Surrogate-model predictions for known or invented materials (not calculations).

We ran ML-r²SCAN on orthorhombic NbNiAl (Amm2) and found that its Drude plasma frequency is 2.24 eV.

When the interface between Hf<sub>2</sub>Ga<sub>3</sub> and GaP(110) is calculated with ML-r²SCAN, the interface energy E<sub>int</sub> is 0.78 J m-2.

We ran ML-HSE06 + spin-orbit coupling on GaP/ZnS0.25Se0.75 on AlP(001) (remark: this method failed a lab check) and found that its valence band step from the second layer to the first layer is 0.41 eV.

When trigonal Co<sub>2</sub>Pd<sub>3</sub>Zn<sub>4</sub> (P-3m1) is calculated with ML-PBEsol, the ΔH<sub>f</sub> is -0.25 eV atom⁻¹.

We ran ML-r2SCAN+rVV10 on the TiSi<sub>2</sub>(001) [Fddd]/tetragonal MgSiAs<sub>2</sub>(101) interface (remark: this method failed a lab check) and found that its interfacial work of separation is 1.59 J m-2.

When the In<sub>0.6875</sub>Ga<sub>0.3125</sub>As<sub>0.875</sub>Sb<sub>0.125</sub>–Al<sub>0.25</sub>Ga<sub>0.75</sub>As<sub>0.25</sub>Sb<sub>0.75</sub> heterointerface (substrate: GaSb(001)) is calculated with ML-HSE06 + spin-orbit coupling (remark: this method failed a lab check), the valence band step from the second layer to the first layer is -0.23 eV.

We ran ML-HSE06 + spin-orbit coupling on Ge/Al0.9375Ga0.0625As on Al0.8125Ga0.1875As(001) (remark: this method failed a lab check) and found that its conduction band step from the first layer to the second layer is 0.05 eV.

When monolayer ZrS3 on Al(100) is calculated with ML-r2SCAN+rVV10, the unrelaxed W<sub>sep</sub> is 0.70 J m-2.

When triclinic Sr<sub>2</sub>CuRh<sub>5</sub>O<sub>11</sub> (P-1) is calculated with ML-r²SCAN, the rigidity modulus is 42.3 GPa.

When a P-for-S substitution in monoclinic Fe<sub>4</sub>SiS<sub>8</sub> (C2/m) is calculated with ML-HSE06 (remark: further charges may be stable), the charge-state transition level (0/-) referenced to the VBM is 0.54 eV.

We ran ML-r²SCAN on AuCu on CdSe(10-10) and found that its interface energy E<sub>int</sub> is 0.76 J m-2.

When trigonal CaAl<sub>2</sub>Zn<sub>2</sub>Cu<sub>2</sub>Se<sub>7</sub> (P-3m1) is calculated with ML-r²SCAN, the electron band mass is 0.174 m_e.

We ran ML-r2SCAN+rVV10 on a (100)-oriented orthorhombic Ba<sub>2</sub>TiSe<sub>4</sub> surface (Pnma) (from the bulk band edges) and found that its VBM depth below vacuum is 4.93 eV.

We ran ML-r²SCAN on a neutral missing Ga atom in rhombohedral Ga<sub>5</sub>Ni<sub>2</sub>Pt<sub>3</sub> (R3m) (μ_Ga at the Ga-rich limit) and found that its formation energy is 1.08 eV.

When Fm-3m HfN(100) on Fm-3m LiF(100) is calculated with ML-r2SCAN+rVV10 with HSE06 band edges (remark: this method failed a lab check), the n-SBH is 3.88 eV.

We ran ML-HSE06 on triclinic BaPdP<sub>2</sub>O<sub>7</sub> (P-1) and found that its estimated band gap is 3.35 eV.